{"formula": "a-Se0.41Ge0.24Sb0.19Te0.16", "xc": "ML-r²SCAN+rVV10", "remark": "a learned potential made the glass", "formation energy [eV/atom]": -0.11}
{"formula": "amorphous Hf69La23Al8 oxide", "xc": "ML-r²SCAN+rVV10", "remark": "a learned potential made the glass", "formation energy [eV/atom]": -3.73}
{"formula": "a-Zr0.88N0.12 (density 2.651 g/cm³)", "xc": "ML-r²SCAN+rVV10", "remark": "a learned potential made the glass", "formation energy [eV/atom]": -0.22}
{"formula": "a-SiHfZrOx (Si:Hf:Zr = 43:32:25)", "xc": "ML-r²SCAN+rVV10", "remark": "a learned potential made the glass", "formation energy [eV/atom]": -3.34}
{"formula": "amorphous Fe52P31Si17", "xc": "ML-r2SCAN", "remark": "a learned potential made the glass", "formation energy [eV/atom]": -0.12}
{"formula": "amorphous silicon aluminum oxynitride (Si0.59Al0.41O1.514N0.187)", "xc": "ML-r²SCAN+rVV10", "remark": "a learned potential made the glass", "formation energy [eV/atom]": -2.79}
{"formula": "a-Ge0.66As0.26In0.08", "xc": "ML-r²SCAN+rVV10", "remark": "a learned potential made the glass", "formation energy [eV/atom]": 0.09}
{"formula": "glassy C0.4Si0.34H0.26 (ρ = 2.100 g/cm³)", "xc": "ML-r²SCAN+rVV10", "remark": "a learned potential made the glass", "formation energy [eV/atom]": 0.09}
{"formula": "a-S0.5Sb0.26Se0.24", "xc": "ML-r²SCAN+rVV10", "remark": "a learned potential made the glass", "formation energy [eV/atom]": -0.06}
{"formula": "a-Se0.67As0.21Si0.12", "xc": "ML-r²SCAN+rVV10", "remark": "a learned potential made the glass", "formation energy [eV/atom]": -0.15}
{"formula": "a-HfSiOx (Hf:Si = 88:12)", "xc": "ML-r²SCAN+rVV10", "remark": "a learned potential made the glass", "formation energy [eV/atom]": -3.64}
{"formula": "a-ZrSiOx (Zr:Si = 89:11)", "xc": "ML-r²SCAN+rVV10", "remark": "a learned potential made the glass", "formation energy [eV/atom]": -3.59}
{"formula": "a-Zn0.73Ti0.22Si0.05O1.27", "xc": "ML-r²SCAN+rVV10", "remark": "a learned potential made the glass", "formation energy [eV/atom]": -2.14}
{"formula": "a-Te0.75Sr0.25O1.75", "xc": "ML-r²SCAN+rVV10", "remark": "a learned potential made the glass", "formation energy [eV/atom]": -1.57}
{"formula": "a-In0.5Si0.26Ga0.24O1.63", "xc": "ML-r²SCAN+rVV10", "remark": "a learned potential made the glass", "formation energy [eV/atom]": -2.17}
{"formula": "a-Te0.55Ge0.21Bi0.18Sb0.06", "xc": "ML-r²SCAN+rVV10", "remark": "a learned potential made the glass", "formation energy [eV/atom]": -0.01}
{"formula": "a-Y0.46Sr0.3Hf0.24O1.47", "xc": "ML-r²SCAN+rVV10", "remark": "a learned potential made the glass", "formation energy [eV/atom]": -3.62}
{"formula": "amorphous Sn53Ag24In23 oxide", "xc": "ML-r²SCAN+rVV10", "remark": "a learned potential made the glass", "formation energy [eV/atom]": -1.58}
{"formula": "a-Sn0.39Si0.33Zn0.28O1.72", "xc": "ML-r²SCAN+rVV10", "remark": "a learned potential made the glass", "formation energy [eV/atom]": -2.12}
{"formula": "Fe0.44Nb0.36Hf0.12B0.08 amorphous alloy", "xc": "ML-r2SCAN", "remark": "a learned potential made the glass", "formation energy [eV/atom]": 0.09}
{"formula": "a-Si0.46N0.31H0.14O0.09 (density 2.879 g/cm³)", "xc": "ML-r²SCAN+rVV10", "remark": "a learned potential made the glass", "formation energy [eV/atom]": -0.80}
{"formula": "Nb0.62Co0.19Ti0.19 amorphous alloy", "xc": "ML-r2SCAN", "remark": "a learned potential made the glass", "formation energy [eV/atom]": 0.11}
{"formula": "a-Ti0.71La0.22Ta0.07O1.93", "xc": "ML-r²SCAN+rVV10", "remark": "a learned potential made the glass", "formation energy [eV/atom]": -3.44}
{"formula": "amorphous Si54Mo29Na17 oxide", "xc": "ML-r²SCAN+rVV10", "remark": "a learned potential made the glass", "formation energy [eV/atom]": -2.68}